These calculated values have been blurred a little, so none is exact

At the approximate HSE06 level, a complex of interstitial O and interstitial O in β-Si3N4 (P63/m) (remark: O_i–O_i(-4) may not be converged; O_i–O_i can rearrange into a lower defect; the host may rearrange around O_i(-2)) shows an energy gain upon O_i(-2) + O_i(-2) → O_i–O_i(-4) of -0.94 eV. At the approximate HSE06 level, the O vacancy beside substitutional N on the O sublattice in monoclinic ZrO2 shows a binding energy (attraction positive) for N_O(-1) + v_O(+1) → N_O–v_O(0) of 0.84 eV. At the approximate HSE06 level, Sr at a Hf site next to Ti substituting for Hf in Hf0.5Zr0.5O2 in hafnia's polar orthorhombic form, with Hf and Zr in alternate (001) planes shows a pair binding energy at total charge -2 of 0.54 eV. According to approximate HSE06, the 1NN complex of the Cl-on-O substitution with Sn occupying one Zn site in wurtzite ZnO (P63mc) has a binding energy for all-neutral constituents of -0.92 eV. According to approximate HSE06, the nearest-neighbour pair of Hf on the Ge sublattice and N substituting for O in quartz-type GeO2 has an energy gain upon Hf_Ge(0) + N_O(+1) → Hf_Ge–N_O(+1) of 0.32 eV. At the approximate HSE06 level, the Be_Ga-Sn_Ga complex in zinc-blende GaAs (F-43m) shows a binding energy, neutral complex from neutral partners of 1.85 eV. According to approximate HSE06, a single Al atom replacing Si and Hf occupying one Si site side by side in α-quartz SiO2 has a binding energy of the neutral pair of -0.31 eV. At the approximate HSE06 level, a nearest-neighbor pair of a C_i interstitial and Bi in place of one Si atom in diamond cubic Si (remark: the host may rearrange around Bi_Si–C_i(0)) shows a binding energy of the complex formed via Bi_Si(+1) + C_i(-1) → Bi_Si–C_i(0) of 1.09 eV.